Estimated by a model fitted to DFT

At the estimated r2SCAN+rVV10 level, a cubic Ir2P(100)/hexagonal BaAgP(10-10) stack (remark: this method failed a lab check: work of separation) shows a work of separation of 2.58 J/m².

At the estimated r2SCAN+rVV10 level, a monoclinic Ta2Se3(10-1)/cubic YZn(110) stack shows a work of separation of 1.68 J/m².